Rough figures, taken from calculations and perturbed at random

According to approximate HSE06, Hf substituting for Al next to Ti replacing an Al atom in w-AlN has a binding energy (positive if they attract) (Hf_Al(+1) + Ti_Al(0) → Hf_Al–Ti_Al(+1)) of -0.17 eV.

According to approximate HSE06, a nearest-neighbor pair of a Li interstitial and S in place of one O atom in β-Ga2O3 has an energy released by the reaction S_O(0) + Li_i(+1) → S_O–Li_i(+1) of 0.15 eV.

At the approximate HSE06 level, the 1NN complex of interstitial F with one Hf atom in place of a host Zr atom in baddeleyite (ZrO2) (remark: Hf_Zr–F_i can rearrange into a lower defect; F_i can rearrange into a lower defect) shows a fixed-charge binding energy (q = -1) of -0.33 eV.

According to approximate HSE06, a complex of B substituting for Ga and a Li_i interstitial in wurtzite GaN [P63mc] has a binding energy (Fermi level at the conduction band's bottom) of 0.52 eV.

At the approximate HSE06 level, a complex of the Si_Sc substitutional defect and the V_O defect at nearest-neighbour separation in cubic Sc2O3 [Ia-3] shows an equilibrium binding energy at the host's own trapped hole's level of 0.7 eV.

At the approximate HSE06 level, the N_C-V_Si pair in 4H-SiC (remark: N_C–v_Si can rearrange into a lower defect; v_Si can rearrange into a lower defect) shows a pair binding energy (N_C(+1) + v_Si(-2) → N_C–v_Si(-1)) of 2.72 eV.

At the approximate HSE06 level, C substituting for B paired with the S-on-N substitution at nearest-neighbour distance in cubic BN (remark: C_B–S_N can rearrange into a lower defect) shows a binding energy (positive if they attract) (Fermi level at the valence band's top) of -0.27 eV.

At the approximate HSE06 level, a complex of an Ag_Zn substitution and a missing Zn atom in zinc-blende ZnS (remark: the host may rearrange around Ag_Zn–v_Zn(0); Ag_Zn–v_Zn can rearrange into a lower defect) shows a binding energy, neutral complex from neutral partners of 0.33 eV.